| formula | symmetry | system | functional | remark | result |
|---|---|---|---|---|---|
| In₃₃.₉Ba₁₀.₂Al₄.₄O₁₉.₆N₃₂ glass | - | - | ML-r2SCAN with HSE06's shift | a learned potential made the glass; this method failed a lab check | predicted optical band gap Eg from the Tauc plot 1.77 eV |
| hexagonal InGaO₃ (0001)/orthorhombic GdAlO₃ (001) junction, coincidence cell 2 | - | - | ML-r2SCAN+rVV10 with HSE06 band edges | 4f levels left out | valence band offset ΔEv (positive if lower in the substrate) -0.50 eV |
| Ca7Dy4Mn6Co7 | Cmc21 | - | ML-r2SCAN meta-GGA | - | plasma energy ħω_p 1.36 eV |
| (112)-oriented orthorhombic As4 Ca3 Si1 surface | Pnma, No. 62 | from the bulk band edges | ML-r2SCAN meta-GGA | - | IP 4.18 eV |
| (101̄3)-oriented hexagonal La4 N3 surface | P6/mmm, No. 191 | - | ML-RPBE | - | energy of carbon adsorption with the revised Perdew–Burke–Ernzerhof (RPBE) functional 2.12 eV |
| orthorhombic Y₃Ge₅ (011) on cubic C (111) | - | - | ML-r2SCAN+rVV10 with HSE06 band edges | this method failed a lab check | Schottky barrier Φn 4.20 eV |
| junction between LaₓBi₁₋ₓYO₃ (x = 0.5) and AgNbO₃ grown on LaScO₃(001) | - | - | an ML model of a dielectric-dependent hybrid + SOC | this method failed a lab check | valence band offset ΔEv (positive if lower in the second layer) 0.11 eV |
| (202̄5)-oriented rhombohedral B4 Hf2 N4 Zr5 surface | R3̄m, No. 166 | - | ML-r2SCAN meta-GGA | - | electron work function 3.35 eV |